# Output of a DFT surrogate for known or invented materials (not calculations)

ML-PBEsol gives the (110) face of Ba12Cu8PbO18 [Fm-3m] an E_surf of 0.61 J m-2.
ML-r²SCAN predicts that Ca3ZnTa2O9 [P-3m1] has an isotopically pure average lattice thermal conductivity at 300 K (r2SCAN, BTE) of 2.77 W/m·K.
ML-r²SCAN gives Tm6MgSnSeS8 [P2] (remark: 4f levels left out) an estimated energy band gap of 0.07 eV.
ML-r²SCAN predicts that the (31-42) face of YAu4In3 [R-3m] has a workfunction of 4.17 eV.
ML-r²SCAN predicts that neutral V(Te) in Na2HfTe3 [C2/m] (Te-rich) has a defect formation energy of 3.58 eV.
ML-r2SCAN+rVV10 gives the Cu(001)/Mo2N(101) interface (remark: this method failed a lab check) a reversible work per unit area to separate the interface into two free surfaces of 2.96 J m-2.
an ML model of a dielectric-dependent hybrid+SOC gives the interface of YAl0.25In0.75O3 with KTa0.75Nb0.25O3 on Ba0.5Pb0.5Hf0.25Sn0.75O3(001) (remark: this method failed a lab check) a valence-band edge of YAl0.25In0.75O3 above that of KTa0.75Nb0.25O3 of -0.15 eV.
ML-r2SCAN+rVV10, averaged at 300 K gives Cu2SiSn4HgRh2S3 [Pmn2_1] an average hole effective mass of 0.50 m₀.
ML-r²SCAN gives the (10-10) surface of ZrAuZn [P63/mmc] a workfunction of 4.77 eV.
ML-r2SCAN and r2SCAN+rVV10 gives Sc2Se2S [C2/m] a static k value of 19.9.
ML-r²SCAN gives InHg5SbSe4S4 [P21/c] (temperature: 300) an isotopically pure average lattice thermal conductivity at 300 K (r2SCAN, BTE) of 0.39 W/m·K.
ML-HSE06 gives K7Ca4Tl2Co14Te19 [C2/m] an estimated energy band gap of 0.56 eV.
ML-r2SCAN+rVV10 with HSE06 band edges gives a hexagonal Ti(10-10) contact to cubic CuBr(110) (remark: this method failed a lab check) an n-type Schottky barrier of 0.91 eV.
ML-r2SCAN+rVV10 predicts that R-3m Bi2Te2Se(0001) on Pnma SrZnO2(001) (remark: this method failed a lab check) has a work per unit area to separate the interface into two free surfaces of 0.44 J m-2.
ML-r2SCAN+rVV10 with HSE06 band edges predicts that the orthorhombic BaCO3(100)/orthorhombic BiVO4(001) heterojunction has a valence-band edge of BaCO3 above that of BiVO4 of 0.31 eV.
ML-r²SCAN predicts that glassy (TeO2)0.907(P2O5)0.093 (remark: a learned potential made the glass) has a low-frequency dielectric constant of 21.1.
ML-r2SCAN+rVV10 with HSE06 band edges predicts that the Ca(111)/BaF2(111) interface has an n-type Schottky barrier of 1.31 eV.
ML-r²SCAN gives V3Cu3Ni [Cmcm] an estimated energy band gap of 0.00 eV.
ML-HSE06 predicts that Sc2MoO5 [P1] has a high-frequency dielectric constant ε∞ of 5.19.
ML-HSE06 gives Pd3Sn2Ge [P2_1/c] an estimated energy band gap of 0.00 eV.
ML-r²SCAN gives Tc solute in Ru at 400 K a Gibbs energy of GB segregation of -0.10 eV.
ML-r²SCAN gives CoGaSn [F-43m] a bulk modulus of 111 GPa.
ML-r2SCAN+rVV10 gives glassy La0.56Zr0.28Si0.16O0.79N0.62 (remark: a learned potential made the glass) an E of 93 GPa.
ML-r2SCAN+rVV10 gives the AgMg(110)/C-terminated WC(0001) interface (remark: this method failed a lab check) a reversible work per unit area to separate the interface into two free surfaces of 3.77 J m-2.